Estimated by a model fitted to DFT

* 4H-SiC, Al_C-B_Si complex: ML-HSE06 hybrid DFT binding energy for Al_C^{2+} + B_Si^{-} ⇌ (Al_C-B_Si)^{+} (positive = bound) 2.62 eV
* wurtzite ZnO, C_O-Fe_i complex: ML-estimated HSE06 hybrid DFT (remark: shallow levels aren't counted) (2+/+) level relative to the valence band maximum 1.4 eV
* θ-Al2O3 [C2/m, monoclinic], Ni_Al-P_Al complex: ML-predicted HSE06 hybrid DFT binding energy for Ni_Al^{2-} + P_Al^{2-} ⇌ (Ni_Al-P_Al)^{4-} (positive = bound) -0.59 eV
* HfZrO4 [Pc], B on Zr's site next to Se on O's site, an ordered alloy: ML-estimated HSE06 hybrid DFT binding energy for B_Zr^{3-} + Se_O^{0} ⇌ (B_Zr-Se_O)^{3-} (positive = bound) 1.56 eV
* diamond cubic Si [Fd-3m, cubic], Be_i-Ni_i complex: surrogate HSE06 hybrid DFT binding energy for n-type limit, EF = Ec (positive = bound) 0.41 eV
* CuAu-I ordered InGaAs2 [P-4m2], Cu on In's site next to Zn on Ga's site, an ordered alloy: ML-HSE06 hybrid DFT (remark: shallow levels aren't counted) (0/-) level relative to the valence band maximum 0.1 eV
* ZnSe [F-43m], As migration by the interstitial mechanism, zinc-blende, charge -1: estimated HSE06 hybrid DFT migration barrier 0.75 eV
* tetragonal GeO2, B_Ge-F_i complex: ML-predicted HSE06 hybrid DFT binding energy for B_Ge^{-} + F_i^{-} ⇌ (B_Ge-F_i)^{2-} (positive = bound) -0.13 eV